Estimates from a network trained on simulations (not calculations)

rhombohedral Cs2K2CdAs2 [R-3m] / ML-r²SCAN+rVV10 / m_h*: 1.90 m0
triclinic CaV(BO3)2 [P-1] / ML-r²SCAN+U / m_h*: 6.9 m0
monoclinic Bi4ZnO9 [P2/c] / ML-r²SCAN / m_h*: 3.5 m0
trigonal AlGaTeO6 [P-31c] / ML-r²SCAN / m_h*: 3.8 m0
cubic Tl2SnF6 [Fm-3m] / ML-r²SCAN+rVV10 / m_h*: 2.18 m0
rhombohedral KAcONH [R3m] / ML-r²SCAN / m_h*: 2.64 m0
triclinic Al3Ga3Sn2Te3S5 [P1] / ML-r²SCAN+rVV10 / m_h*: 0.78 m0
monoclinic FeSb3(TaO4)4 [Pm] / ML-r²SCAN+U / m_h*: 2.03 m0
orthorhombic Cs3Na7La3YCl22 [Ccc2] / ML-r²SCAN+rVV10 / m_h*: 10.4 m0
triclinic C7Cs6BFS2 [P-1] / ML-r²SCAN+rVV10 / m_h*: 5.5 m0
orthorhombic MnScInTe3 [P2_12_12_1] / ML-r²SCAN / m_h*: 0.63 m0
monoclinic Mg9CrBiIr4O24 [Pc] / ML-r²SCAN / m_h*: 6.5 m0
triclinic Na2Se2O8 [P-1] / ML-r²SCAN / m_h*: 13.9 m0
Na4CdTeO6 [C2] / ML-r²SCAN / m_h*: 10.0 m0
trigonal PbZnCoF6 [P-31c] / ML-r²SCAN+U / m_h*: 5.1 m0
monoclinic La2BiAlO6 [P2_1/c] / ML-r²SCAN+U / m_h*: 1.43 m0